Estimated by a model fitted to DFT

We ran surrogate r2SCAN+rVV10 on P6/mmm YSi2(10-10) on Pm-3m ScRh3(110) and found that its work of separation is 4.52 J/m².
When cubic TiPtGe (100) covered by orthorhombic PtGeSe (010) is calculated with surrogate r2SCAN+rVV10, the work of separation is 2.09 J/m².